Surrogate-model predictions

{"compound": "NdPO4(010) (P21/c)/LiBr(110) (Fm-3m) interface", "method": "surrogate r²SCAN+rVV10", "interface separation energy [J/m²]": 0.5}
{"compound": "ZnSe(110) (F-43m)/Bi2O2Se(112) (I4/mmm) interface", "method": "surrogate r²SCAN+rVV10", "interface separation energy [J/m²]": 0.5}
{"compound": "Pnma AlO2H(100) on Pbcn CaB2O4(001)", "method": "surrogate r²SCAN+rVV10", "interface separation energy [J/m²]": 0.6}
{"compound": "Cu3Au(111) on LaGaO3(010) (orthorhombic perovskite structure)", "method": "surrogate r²SCAN+rVV10", "remark": "this method failed a lab check: a work of adhesion's change between two substrates", "work of interfacial separation per unit area [J/m²]": 1.7}
{"compound": "V3Si(110) (Pm-3n)/RbAu(110) (Pm-3m) interface", "method": "surrogate r²SCAN+rVV10", "remark": "this method failed a lab check: work of separation", "interface separation energy [J/m²]": 1.6}
{"compound": "VNi3(001) (I4/mmm)/Ca2Si(001) (Pnma) interface", "method": "surrogate r²SCAN+rVV10", "remark": "this method failed a lab check: work of separation", "interface separation energy [J/m²]": 2.6}
{"compound": "MoP(10-10) (P-6m2)/Sr2Nb5O9(001) (P4/mmm) interface", "method": "surrogate r²SCAN+rVV10", "interface separation energy [J/m²]": 1.7}
{"compound": "V2AlC(0001) (P63/mmc)/LaAlO3(11-20) (R-3c) interface", "method": "surrogate r²SCAN+rVV10", "remark": "this method failed a lab check: work of separation", "interface separation energy [J/m²]": 2.1}
{"compound": "SrTl(100) (Pm-3m)/Co2MnSi(110) (Fm-3m) interface", "method": "surrogate r²SCAN+rVV10", "interface separation energy [J/m²]": 2.1}
{"compound": "La2O2Te(101) (I4/mmm)/SrSi6N8(010) (Imm2) interface", "method": "surrogate r²SCAN+rVV10", "interface separation energy [J/m²]": 0.7}
{"compound": "Im-3m Li(100) on I41/amd SrCu2O2(101)", "method": "surrogate r²SCAN+rVV10", "remark": "this method failed a lab check: work of separation", "interface separation energy [J/m²]": 1.5}
{"compound": "Cmc21 Si2N2O(100) on P63/mmc LiO(0001)", "method": "surrogate r²SCAN+rVV10", "interface separation energy [J/m²]": 1.2}
{"compound": "Fm-3m Th(111) on Cmm2 V2MoO8(010)", "method": "surrogate r²SCAN+rVV10", "remark": "this method failed a lab check: work of separation", "interface separation energy [J/m²]": 4.2}
{"compound": "Rb2CaH4(001) (I4/mmm)/PbTe(110) (Fm-3m) interface", "method": "surrogate r²SCAN+rVV10", "interface separation energy [J/m²]": 0.3}
{"compound": "Zr3Ge(100) (P42/n)/CoSi2(110) (Fm-3m) interface", "method": "surrogate r²SCAN+rVV10", "interface separation energy [J/m²]": 4.2}
{"compound": "Fe(110)/TiSi2(001) (C54 type)", "method": "surrogate r²SCAN+rVV10", "remark": "this method has passed no lab check, and failed one on pairs that react", "work of interfacial separation per unit area [J/m²]": 4.6}